Machine-learning estimates, not calculations

diamond-cubic Ge (Fd-3m), interstitial Be next to interstitial H | ML-hybrid DFT (HSE06) | binding energy (positive if they attract) (Fermi level at the conduction band's bottom) 1.14 eV